At the ML-r²SCAN level, ZrB2 on ZnTe(110) shows an interfacial energy of 1.73 J/m2.
According to ML-r²SCAN, a TiAl3/InP(110) Schottky junction has an interfacial energy of 0.88 J/m2.
At the ML-r²SCAN level, a PdCu/AlGaN2(000-1) Schottky junction shows an interfacial energy of 1.76 J/m2.
According to ML-r²SCAN, a Pd3Pb/AlSb(110) Schottky junction has an interfacial energy of -0.36 J/m2.
According to ML-r²SCAN, RuB2 on GaN(0001) has an interfacial energy of 1.96 J/m2.
At the ML-r²SCAN level, Sc3Si5 on AlGaAs2(001) shows an interfacial energy of 0.18 J/m2.
At the ML-r²SCAN level, a V3Ge/Ge(110) Schottky junction shows an interfacial energy of 0.99 J/m2.
At the ML-r²SCAN level, an YZn3/InAs(110) Schottky junction shows an interfacial energy of -0.04 J/m2.